A fitted model's guesses for real and hypothetical materials (not calculations).

compound; symmetry; case; method; remark; formation energy with Fermi level in mid gap [eV]
monoclinic Y7NdO12; #15; Tb atom occupying a Nd lattice site, in the growth that favours it most; ML-r2SCAN with HSE06 band edges; further charges may be stable; -0.16